Estimates, from a fitted model

# ML-estimated band gap E_g [eV]; ML-estimated coefficient of thermal conductivity [W/(cm K)]
Ga0.1In0.9P: 1.5, 0.164
PbSeAu0.6O3.4: 3.2, 0.0092
Ge0.03Pb0.93Se0.97S0.07: 0.28, 0.0117
BiGeRbSe4: 1.4, 0.0051
Ca2RbH2C3N3O: 3.9, 0.0172
GdGe2O6Rb: 4.8, 0.0225
K2S4TiTl2: 2.2, 0.0060
In0.95Al0.05Sb: 0.31, 0.063
K0.03Na2.97SbS4: 2.9, 0.0115
La0.01Dy0.99In3S6: 1.2, 0.0112
BiHgInTe4: 0.63, 0.00454
AuIn4NaO8: 2.6, 0.0253
Sr4Ru0.06Ir5.94O19: 0.08, 0.0407
P63mc Al0.94Ga0.06N: 5.9, 0.420
TlAg0.5Li0.5Te: 0.70, 0.00355
Sr0.75Ba2.25Fe2O5: 1.5, 0.0208